Estimated by a model fitted to DFT

{"formula": "hexagonal WB2(0001) on an antiperovskite Ti3InN(111) substrate", "xc": "ML-r²SCAN+rVV10", "work of separation [J/m^2]": 5.6}
{"formula": "rock salt-type NaCl(110) with a Hf(0001) overlayer", "xc": "ML-r²SCAN+rVV10", "remark": "this method failed a lab check: a work of adhesion's change between two substrates", "work of separation [J/m^2]": 0.8}
{"formula": "tetragonal TiGa3(112) on a tetragonal TiAl3(101) substrate", "xc": "ML-r²SCAN+rVV10", "work of separation [J/m^2]": 3}
{"formula": "Pnma SrCaSi(001) on P-3m1 Hf2N2S(0001)", "xc": "ML-r²SCAN+rVV10", "work of separation [J/m^2]": 1.1}